Q: What does ML-r2SCAN give for KNaThF6 (space group P-3) (at 300 kelvin)?
A: The isotopically pure κ_ph is 1.44 W/(m K).

Task: estimate the ML-r2SCAN result for Na3AsOS3 (space group Cmc2_1) (at 300 kelvin).
Answer: isotopically pure κ_ph 0.95 W/(m K)

Q: What does ML-r²SCAN+rVV10 give for TeSe (space group P1) (at 300 kelvin)?
A: The isotopically pure κ_ph is 1.56 W/(m K).

Q: What does ML-r²SCAN+U give for TiSb2O5 (space group Cm) (at 300 kelvin)?
A: The isotopically pure κ_ph is 2.18 W/(m K).